Machine-learning estimates, not calculations

[estimated HSE06] α-Al2O3, nearest-neighbor pair of a Co atom at an interstitial site and substitutional Ge on the Al sublattice (remark: shallow levels aren't counted): thermodynamic charge transition level (+2/0) from the valence band = 4.79 eV
[estimated HSE06] monoclinic ZrO2 [P21/c], nearest-neighbor pair of a Na atom at an interstitial site and an Y_Zr substitution (remark: shallow levels aren't counted): transition level for +1/0 relative to the VBM = 0.36 eV